# A fitted model's guesses for real and hypothetical materials

With ML-r²SCAN+rVV10, we obtain for monolayer GeS on Pd(110) a unrelaxed work of separation of 3.46 J/m².
With ML-r²SCAN+rVV10 with HSE06 band edges, we obtain for SnNb₂O₆(100) with a DyCl₃(001) overlayer (remark: 4f levels left out) a valence offset (film less substrate) of -3.20 eV.
With ML-DFT (r2SCAN), we obtain for ZrNb₈ (No. 15) an energy of formation of 0.04 eV per atom.
With ML-r²SCAN+rVV10, we obtain for amorphous 43.1Al₂O₃–46.2ZrO₂–10.8Nb₂O₅ (mol%) (remark: a learned potential made the glass) a Young's modulus of 139 GPa.
Calculations on amorphous Co63Fe20B8Zr9 with ML-DFT (r2SCAN) (remark: a learned potential made the glass; the modulus is about 15% above a fully relaxed glass's) yield a Young's modulus of 149 GPa.
With ML-r²SCAN+U, we obtain for Tl₂MnF₅·H₂O (No. 11) a hole mass of 4.1 m_e.
With ML-DFT (r2SCAN), we obtain for Dy₂SiO₅ (No. 14) a mean linear thermal expansion at 300 K of 6.6 ppm/K.
With ML-DFT (r2SCAN), we obtain for Pt₂OsY (No. 225) a predicted band gap of 0.00 eV.
With ML-r²SCAN+rVV10, we obtain for BiSn₂Al₃Cs₄ (No. 6) a mean lattice thermal conductivity with one isotope of each element at 300 K by the Boltzmann equation in r2SCAN of 0.37 W/(m K).
Calculations on RuAl(100) on a hexagonal MoS₂(0001) substrate with ML-r²SCAN+rVV10 with HSE06 band edges (remark: this method failed a lab check) yield an electron barrier of 0.64 eV.
With ML-r²SCAN+rVV10, we obtain for Hf(0001) on a Ti₅Si₃(101̄0) substrate (remark: this method failed a lab check) a work of separation of 3.99 J/m².
With ML-r²SCAN+rVV10, we obtain for SnAlCuSe₄ (No. 82) (remark: without LO-TO splitting) a top optical phonon of 361 cm⁻¹.